Approximate values from a learned model for known or invented materials.

## monoclinic ZrH(CN₂) (P2₁/m, monoclinic)
ML-r2SCAN shifted to the HSE06 gap results
birefringence at 589 nm: 0.81

## orthorhombic PdY₂ (001) surface (Pnma, orthorhombic)
ML-r²SCAN results
tensile surface stress averaged over directions: 0.85 N/m